Learned estimates of DFT results for real and hypothetical materials.

ML-r²SCAN+rVV10 run on P42/mnm ZnF2(110) on Pm-3m BaSnO3(100) (remark: this method failed a lab check) finished: W_sep = 1.2 J/m^2
ML-r²SCAN+rVV10 run on P63/mmc AuSn(10-11) on Pm-3m ScPt(110) (remark: this method failed a lab check) finished: W_sep = 2.2 J/m^2
ML-r²SCAN+rVV10 run on C2/m NbTe2 (20-1)/P3121 BaZnO2 (01-12) junction (remark: this method failed a lab check) finished: W_sep = 0.6 J/m^2
ML-r²SCAN+rVV10 run on P6/mmm NbAu2(10-10) on Pnma YFeO3(100) (remark: this method failed a lab check) finished: W_sep = 3.0 J/m^2
ML-r²SCAN+rVV10 run on Ibam SiS2(100) on F-43m CdS(110) (remark: this method failed a lab check) finished: W_sep = 0.2 J/m^2
ML-r²SCAN+rVV10 run on R-3 ZnSnF6 (01-12)/Fm-3m MgTe (100) junction (remark: this method failed a lab check) finished: W_sep = 0.6 J/m^2
ML-r²SCAN+rVV10 run on F-43m BeTe (111)B/Pnma YScO3 (100) junction (remark: this method failed a lab check) finished: W_sep = 1.4 J/m^2
ML-r²SCAN+rVV10 run on Im-3m Li (100)/Ia-3 In2O3 (100) junction (remark: this method failed a lab check) finished: W_sep = 3.2 J/m^2
ML-r²SCAN+rVV10 run on Pm-3m MgPd (110)/I41/amd Sn (110) junction (remark: this method failed a lab check) finished: W_sep = 1.9 J/m^2
ML-r²SCAN+rVV10 run on F-43m ZnSe (110)/Pm-3m LaAlO3 (100) junction (remark: this method failed a lab check) finished: W_sep = 0.9 J/m^2
ML-r²SCAN+rVV10 run on F-43m LuNiSb(110) on Fd-3m Si(100), fit 3 (remark: this method failed a lab check) finished: W_sep = 2.1 J/m^2
ML-r²SCAN+rVV10 run on I41/amd YSi2 (001)/F-43m BeS (110) junction (remark: this method failed a lab check) finished: W_sep = 0.4 J/m^2